Surrogate-model predictions

{"formula": "cubic ZrN (100) on top of fcc Ag (100)", "xc": "ML-predicted r²SCAN+rVV10", "work of separation [J/m²]": 1.65}
{"formula": "cubic ScSb (100) on top of rhombohedral CuInO₂ (011̄2)", "xc": "ML-predicted r²SCAN+rVV10", "remark": "this method failed a lab check: work of separation", "work of separation [J/m²]": 1.04}
{"formula": "CoAl (110) deposited on LiGaO₂ (010)", "xc": "ML-predicted r²SCAN+rVV10", "remark": "this method failed a lab check: a work of adhesion's change between two substrates", "work of separation [J/m²]": 1.75}
{"formula": "Cr (110) deposited on Si-terminated RuSi (111)", "xc": "ML-predicted r²SCAN+rVV10", "remark": "this method has passed no lab check, and failed one on pairs that react", "work of separation [J/m²]": 3.78}
{"formula": "Pm-3m MgPd(110) on P63/mmc CuS(0001)", "xc": "ML-predicted r²SCAN+rVV10", "work of separation [J/m²]": 1.8}
{"formula": "Fm-3m Rh(110) on P4/mcc NbTe4(100)", "xc": "ML-predicted r²SCAN+rVV10", "work of separation [J/m²]": 2.41}
{"formula": "Pm-3m Ni3Si(100) on P42/mnm Bi2MgO6(100)", "xc": "ML-predicted r²SCAN+rVV10", "remark": "this method failed a lab check: work of separation", "work of separation [J/m²]": 4.03}
{"formula": "Al3Sc(111) on BaF2(111) (fluorite structure)", "xc": "ML-predicted r²SCAN+rVV10", "remark": "this method failed a lab check: a work of adhesion's change between two substrates", "work of separation [J/m²]": 0.55}
{"formula": "tetragonal Zr₂Si (211) on top of fcc Pd (111)", "xc": "ML-predicted r²SCAN+rVV10", "work of separation [J/m²]": 4.63}
{"formula": "bcc Cr (111) on top of cubic TiC (100)", "xc": "ML-predicted r²SCAN+rVV10", "work of separation [J/m²]": 3.09}
{"formula": "Fm-3m Ir(111) on Pm-3n Nb3Ge(111)", "xc": "ML-predicted r²SCAN+rVV10", "work of separation [J/m²]": 4.72}
{"formula": "tetragonal HfO₂ (101) on top of hexagonal CaIn₂P₂ (0001)", "xc": "ML-predicted r²SCAN+rVV10", "work of separation [J/m²]": 1.04}
{"formula": "cubic La (111) on top of cubic YMg (110)", "xc": "ML-predicted r²SCAN+rVV10", "work of separation [J/m²]": 1.72}
{"formula": "Im-3m Na(100) on Pnnm NiSb2(101)", "xc": "ML-predicted r²SCAN+rVV10", "work of separation [J/m²]": 1.19}
{"formula": "cubic Mo₃Ga (110) on top of tetragonal HfO₂ (100)", "xc": "ML-predicted r²SCAN+rVV10", "remark": "this method failed a lab check: work of separation", "work of separation [J/m²]": 2.17}
{"formula": "P4/mmm CoPt(100) on R-3m TlSbTe2(11-20)", "xc": "ML-predicted r²SCAN+rVV10", "remark": "this method failed a lab check: work of separation", "work of separation [J/m²]": 1.91}
{"formula": "hexagonal AuSn (0001) on top of cubic LaSe (100)", "xc": "ML-predicted r²SCAN+rVV10", "work of separation [J/m²]": 1.62}
{"formula": "Pnma PdGe(111) on Fm-3m ThO2(111)", "xc": "ML-predicted r²SCAN+rVV10", "remark": "this method failed a lab check: work of separation", "work of separation [J/m²]": 0.9}
{"formula": "cubic PbS (110) on top of hexagonal Al₅C₃N (0001)", "xc": "ML-predicted r²SCAN+rVV10", "work of separation [J/m²]": 0.72}
{"formula": "trigonal MgO₂H₂ (0001) on top of trigonal Li₂CeP₂ (0001)", "xc": "ML-predicted r²SCAN+rVV10", "work of separation [J/m²]": 0.48}
{"formula": "Im-3m Fe(110) on Fm-3m K2SiF6(110)", "xc": "ML-predicted r²SCAN+rVV10", "remark": "this method failed a lab check: work of separation", "work of separation [J/m²]": 0.4}
{"formula": "Fm-3m TbAs(100) on I-42d CdGeAs2(100)", "xc": "ML-predicted r²SCAN+rVV10", "remark": "this method failed a lab check: work of separation", "work of separation [J/m²]": 0.95}
{"formula": "orthorhombic IrGe (011) on top of rock-salt LiF (100)", "xc": "ML-predicted r²SCAN+rVV10", "remark": "this method failed a lab check: work of separation", "work of separation [J/m²]": 0.39}
{"formula": "hexagonal BaAg₅ (112̄1) on top of fcc Pt (111)", "xc": "ML-predicted r²SCAN+rVV10", "work of separation [J/m²]": 2.89}